Within ML-r2SCAN with HSE06's shift, amorphous Al69Hf18Zr10Si3 oxide (remark: a learned potential made the glass; this method failed a lab check) is found to have an estimated optical gap E<sub>opt</sub> from Tauc extrapolation of 5.70 eV. non-crystalline Si<sub>23</sub>Mg<sub>11.9</sub>K<sub>4.8</sub>O<sub>60.3</sub> was studied in ML-r2SCAN+rVV10 (remark: a learned potential made the glass), where its formation energy per atom equals -2.94 eV atom⁻¹. CrSi/AlP(001) was studied in ML-r2SCAN, where its interfacial energy γ equals 1.80 J/m^2. the junction between GaSb<sub>0.625</sub>As<sub>0.375</sub> and In<sub>0.5625</sub>Al<sub>0.4375</sub>As<sub>0.6875</sub>Sb<sub>0.3125</sub> grown on In<sub>0.25</sub>Al<sub>0.75</sub>As(001) was studied in ML-HSE06 with spin–orbit coupling (remark: this method failed a lab check), where its conduction-band offset (In<sub>0.5625</sub>Al<sub>0.4375</sub>As<sub>0.6875</sub>Sb<sub>0.3125</sub> minus GaAs<sub>0.375</sub>Sb<sub>0.625</sub>) equals -0.08 eV. Ag<sub>5</sub>Zn<sub>2</sub>F<sub>12</sub>(001) (C2/m, monoclinic) (from the bulk band edges) was studied in ML-r2SCAN, where its ionization potential (IP) equals 7.09 eV. Within ML-r2SCAN+rVV10 with HSE06 band edges, Ni<sub>3</sub>Sn<sub>4</sub>(001) [C2/m] deposited on Ca<sub>3</sub>SnO(110) [Pm-3m] (remark: this method failed a lab check) is found to have a φ<sub>Bn</sub> of 0.64 eV. YIn/Si(100) was studied in ML-r2SCAN with HSE06 band edges (remark: this method failed a lab check), where its φ<sub>Bn</sub> equals 0.13 eV. Co<sub>2</sub>Cr<sub>2</sub>O<sub>7</sub>(111) (Fd-3m, cubic) was studied in ML-r2SCAN, where its specific surface energy equals 1.12 J/m^2. La<sub>2</sub>BiCuS<sub>5</sub>(100) (Pnma, orthorhombic) (from the bulk band edges) was studied in ML-r2SCAN, where its ionization potential (IP) equals 5.17 eV. The dilute limit of Ti doping in Cu was studied in ML-r2SCAN, where its enthalpy of solution from the pure element equals 0.26 eV. Sc3AsO6 (P-3m1) was studied in ML-G0W0 with spin-orbit coupling, where its estimated band-gap energy equals 4.16 eV. EuPdAl<sub>2</sub> (Cmcm, orthorhombic) was studied in ML-PBEsol, where its room-temperature resistivity equals 21.2 μΩ-cm. Sr2AgO2Br (R-3m) was studied in ML-r2SCAN+rVV10, where its electron effective mass m* equals 0.77 m_0. Ag on Be's site in MgBe3Ge4N8 (Pna21) was studied in ML-r2SCAN with HSE06 band edges (remark: further charges may be stable), where its acceptor level (0/-) above E<sub>v</sub> equals 1.81 eV. Mg<sub>2</sub>ZrO<sub>4</sub> (P4<sub>3</sub>22, tetragonal) was studied in ML-r2SCAN, where its mean linear CTE at room temperature equals 7.3 ppm/°C. Within ML-r2SCAN with HSE06 band edges, a V<sub>Ca</sub> center in CaYAuS<sub>3</sub> (Cmcm, orthorhombic) (remark: further charges may be stable) is found to have an acceptor level (0/-) above E<sub>v</sub> of 0.20 eV. TaW<sub>4</sub>Pb (P4/nmm, tetragonal) was studied in ML-r2SCAN, quasi-harmonic to first order, where its average linear CTE at room temperature (r2SCAN) equals 7.6 ppm/°C. Within ML-r2SCAN, ordered Mg<sub>1.9375</sub>Zn<sub>0.0625</sub>C<sub>3</sub> (Cm, monoclinic) is found to have a modulus of rigidity (G) of 66 GPa. Within ML-r2SCAN+rVV10 with HSE06 band edges, Nb(110) on Li3PO4(010) (lithiophosphate structure) is found to have a φ<sub>Bn</sub> of 3.29 eV. Cs<sub>3</sub>MoO<sub>5</sub>(110) (Ibam, orthorhombic) (from the bulk band edges) was studied in ML-r2SCAN, where its ionization potential (IP) equals 4.39 eV. Within ML-HSEsol, CuNOF<sub>4</sub> (Cc, monoclinic) is found to have an estimated band-gap energy of 3.80 eV. 1L BiOI on an Y(0001) electrode was studied in ML-r2SCAN+rVV10, where its unrelaxed work of separation W<sub>sep</sub> equals 1.30 J/m^2. PaRbH₂Br₈ (Cm, no. 8) was studied in ML-r2SCAN+rVV10, where its estimated band-gap energy equals 2.27 eV. Within ML-r2SCAN+rVV10 with HSE06 band edges, Pmmn Cu3Sn(001) on I4/mcm CsN3(110) (remark: this method failed a lab check) is found to have a φ<sub>Bn</sub> of 3.83 eV. I41/a SrMoO4(001) on I-42d CuInSe2(110) was studied in ML-r2SCAN+rVV10 (remark: this method failed a lab check), where its separation work equals 0.51 J/m^2. Within ML-r2SCAN+rVV10, a Nb<sub>3</sub>Si<sub>2</sub>(100) [P4/mbm]/ZnGeP<sub>2</sub>(110) [I-42d] junction, fit 2 (remark: this method failed a lab check) is found to have a separation work of 2.69 J/m^2. WCrPd<sub>2</sub>(100) (Amm2, orthorhombic) was studied in ML-r2SCAN, where its work function Φ equals 4.56 eV. Within ML-HSE06 with spin–orbit coupling, InAs/Hg0.0625Mg0.9375S0.8125O0.0625Te0.125 on InP(001) (remark: this method failed a lab check) is found to have a valence-band offset (InAs minus Hg<sub>0.0625</sub>Mg<sub>0.9375</sub>S<sub>0.8125</sub>O<sub>0.0625</sub>Te<sub>0.125</sub>) of 1.48 eV. Ta4Cr3Mg (Pmmm) was studied in ML-r2SCAN, quasi-harmonic to first order, where its average linear CTE at room temperature (r2SCAN) equals 7.2 ppm/°C. Within ML-HSE06, NaScSi2O6 (C2/c) (remark: without LO-TO splitting) is found to have an ω<sub>max</sub>(Γ) of 1095 1/cm. K10BaMg3Te6S4 (P-1) was studied in ML-r2SCAN and r2SCAN+rVV10, where its static ε<sub>r</sub> equals 8.0. Within ML-r2SCAN, NiAg<sub>2</sub>Ru<sub>2</sub>Pt<sub>3</sub> (P4<sub>1</sub>22, tetragonal) is found to have a ħω_p of 3.89 eV.